These calculated values have been blurred a little, so none is exact

Q: What does approximate HSE06 give for the 1NN complex of the Ge-on-Y substitution with Ca occupying one Y site in cubic Y2O3?
A: The defect-pair binding energy for Ca_Y(-1) + Ge_Y(-1) → Ca_Y–Ge_Y(-2) is -0.4 eV.

Task: estimate the approximate r2SCAN result for migration of interstitial oxygen in WSe2 (P63/mmc) (bulk 2H, charge 0).
Answer: migration barrier (within the (0 0 1) plane) 2.01 eV

Q: What does approximate HSE06 give for N replacing an O atom beside Cl replacing an O atom in cuprite Cu2O (remark: Cl_O–N_O can rearrange into a lower defect)?
A: The pair binding energy at total charge 0 is 0.98 eV.

Task: estimate the approximate HSE06 result for the Hf_Ge substitutional defect with a single Hf atom replacing Ge as its nearest neighbour in alpha-quartz GeO2 (P3121).
Answer: E(+1/0) − E_VBM 1.16 eV